In place of calculations or measurements, all entries below give a machine-learned model's estimate of what the named method would yield. Some random noise has been added.

For Os(0001) in contact with PtCoO2(01-12) (delafossite structure) across an interface containing a sheet density of 5.8e14 C atoms per cm² (remark: not checked against measurements), the relaxed interfacial work of separation expected from ML-predicted r²SCAN is about 0.7 J/m².
The interface segregation energy (lowest-energy interface site minus semiconductor bulk site) for Zn on the Si sublattice at the interface that Si(110) forms with Pd (fcc) (remark: an idealized interface), according to ML-predicted r²SCAN, is -1.96 eV.
Entry for Sr5Ge3 (relaxed from COD 8101451) on Si(110) with an extra Mo atom between lattice sites at the interface (remark: an idealized interface): ML-predicted r²SCAN dopant segregation energy = -1.7 eV.
With the ML-predicted HSE functional, the association energy (neutral pair from neutral constituents, energy released on pairing) for the Pt_i-Ga_Si complex in zinc-blende Si0.5Ge0.5 (atomically ordered alloy) works out to 1.3 eV.
The ML-predicted r²SCAN result for the interface segregation energy (referenced to the dopant inside the semiconductor, negative if the best interface site attracts it) of an interface between a-HfO2 and Si3Ge(001) containing an interstitial Cl atom (remark: an idealized interface; a learned potential made the glass) is about -5.1 eV.
Within the ML-predicted r²SCAN approximation, the segregation energy (final minus initial energy as the dopant leaves the semiconductor interior for the best interface site) for P at a site normally held by Si at an interface site in the NiGe/Si(001) stack (remark: an idealized interface) takes the value about -1.4 eV.
Applied to substitutional Se at the interface of SiGe(001) with an overlayer of Yb3Si5 (AlB2 type with ordered vacancies) (remark: an idealized interface), ML-predicted r²SCAN gives the dopant segregation energy as -2.65 eV.
Next is Au(111)/ReO3(110) (rhenium trioxide structure) with B at 1/3 monolayer coverage between film and substrate (remark: this method has passed no lab check, and failed one on pairs that react), where ML-predicted r²SCAN+rVV10 puts the interfacial work of separation (both surfaces relaxed, impurity retained by the one that binds it more strongly) at 0.9 J/m².
When the Ga vacancy next to the Sb vacancy in gallium antimonide-I is treated with ML-predicted HSE, the binding energy for neutral defects (energy released on pairing) is 1.98 eV.
The ML-predicted r²SCAN value of the interfacial segregation energy (energy at the preferred interface site, taking the semiconductor interior as zero) for interstitial Ag in the interfacial region of Nb/Si(110) (remark: an idealized interface) is about -1.63 eV.
For Gd5Si3 on Si(111) with Nb at an interstitial site at the interface (remark: an idealized interface), the dopant segregation energy (positive if the dopant prefers the semiconductor interior to every interface site) at the ML-predicted r²SCAN level of theory is -1.7 eV.
Next is the TiAl(101)/PtCoO2(01-12) (delafossite structure) interface after the addition of 8.0 atoms/nm² of Al (remark: not checked against measurements), where ML-predicted r²SCAN puts the work of adhesion (energy per area to part the interface into relaxed surfaces, leaving the impurity where the energy is lower) at 2.3 J/m².
The predicted bulk-to-interface transfer energy (dopant energy at the best interface site minus that in the semiconductor) for one Sn atom in place of a host Si atom at the interface of Si(001) with an overlayer of Ni2In3 (remark: an idealized interface), using ML-predicted r²SCAN, is -0.70 eV.
According to ML-predicted HSE, the association energy (energy released on pairing, with all species neutral) for the nearest-neighbour configuration of C occupying one Mo site and Bi substituting for Mo in single-layer MoTe2 equals about 1.4 eV.
For the complex formed by vanadium substituting for Al and a vacancy on the N sublattice in aluminum nitride, we find the ML-predicted HSE binding energy (positive if they attract) (between neutral defects) to be 1.59 eV.
The ML-predicted r²SCAN data give the segregation energy per atom (most stable interface position minus a position inside the semiconductor) for one Cr atom in an interstitial position at the junction of TiRu and Si(001) (remark: an idealized interface) as -2.0 eV.
